Estimates for ideal, clean interfaces

{"formula": "Be(0001) on Mo2C(111) (ζ-Fe2N structure)", "xc": "ML-estimated r2SCAN+rVV10", "remark": "this method has passed no lab check, and failed one on pairs that react", "work of separation W_sep [J/m²]": 3.14}
{"formula": "P4/mbm Hf3Si2(100) deposited on P4132 Ta3Al2C(100)", "xc": "ML-estimated r2SCAN+rVV10", "work of separation W_sep [J/m²]": 5.12}
{"formula": "C2/m BaBiO3(111) deposited on Fm-3m LiI(110)", "xc": "ML-estimated r2SCAN+rVV10", "work of separation W_sep [J/m²]": 0.74}
{"formula": "P-3m1 TiSe2(0001) deposited on P-62m CaAgAs(10-10)", "xc": "ML-estimated r2SCAN+rVV10", "remark": "this method failed a lab check: work of separation", "work of separation W_sep [J/m²]": 0.86}
{"formula": "P63/mmc Sm(0001) deposited on Fd-3m SrPd2(111)", "xc": "ML-estimated r2SCAN+rVV10", "work of separation W_sep [J/m²]": 2.05}
{"formula": "Fd-3m LiZn(110) deposited on Fm-3m Co(110)", "xc": "ML-estimated r2SCAN+rVV10", "work of separation W_sep [J/m²]": 3.11}
{"formula": "P-6m2 ZrTe(10-11) deposited on Fm-3m Rb2Se(111)", "xc": "ML-estimated r2SCAN+rVV10", "remark": "this method failed a lab check: work of separation", "work of separation W_sep [J/m²]": 0.72}
{"formula": "Fm-3m TaC(100) on I4/mmm Sr4As2O(001)", "xc": "ML-estimated r2SCAN+rVV10", "remark": "this method failed a lab check: work of separation", "work of separation W_sep [J/m²]": 0.84}
{"formula": "Fm-3m TaN(100) deposited on C2/m Nb6C5(11-1)", "xc": "ML-estimated r2SCAN+rVV10", "work of separation W_sep [J/m²]": 3.44}
{"formula": "orthorhombic perovskite-type CaZrO3(001)–K(110) interface", "xc": "ML-estimated r2SCAN+rVV10", "remark": "this method failed a lab check: a work of adhesion's change between two substrates", "work of separation W_sep [J/m²]": 0.47}
{"formula": "Im-3m Fe(110) deposited on P63/mmc AgCoO2(0001)", "xc": "ML-estimated r2SCAN+rVV10", "remark": "this method failed a lab check: work of separation", "work of separation W_sep [J/m²]": 2.54}
{"formula": "P6/mmm TiB2(10-11) deposited on P63/mmc Ru(0001)", "xc": "ML-estimated r2SCAN+rVV10", "work of separation W_sep [J/m²]": 4.58}